orthorhombic O$_{6}$RbSe$_{2}$Y (space group Pnma, orthorhombic) / ML-HSE / estimated energy band gap: 5.69 eV